formula & symmetry & method & distance to the next valence band [eV] \\
\hline
SnHfCl$_6$ & No. 163 & ML-r²SCAN+rVV10 & 0.059 \\
B$_{20}$H$_{16}$FeBrO & No. 2 & ML-r²SCAN+rVV10 & 0.037 \\
LiAgCO$_3$ & No. 73 & ML-r2SCAN meta-GGA & 0.032 \\
CsSrBrF$_2$ & No. 123 & ML-r²SCAN+rVV10 & 0.003 \\
Ra$_6$Na$_8$Sc$_3$InO$_{16}$ & No. 123 & ML-r2SCAN meta-GGA & 0.002 \\
Li$_2$InAlSe$_4$ & No. 82 & ML-r²SCAN+rVV10 & 0.036 \\
BaSr3Ti2Ge2O12 & P4/mmm & ML-r²SCAN+rVV10 & 0.001 \\
Cs$_8$As$_2$S & No. 167 & ML-r²SCAN+rVV10 & 0.003 \\
Ca2Sc2O5 & P212121 & ML-r2SCAN meta-GGA & 0.001 \\
BaLiYTe$_3$ & No. 11 & ML-r²SCAN+rVV10 & 0.038 \\
Ra$_2$VO$_3$N & No. 129 & ML-r2SCAN meta-GGA & 0.081 \\
PbSr$_2$ZnO$_4$ & No. 63 & ML-r2SCAN meta-GGA & 0.002 \\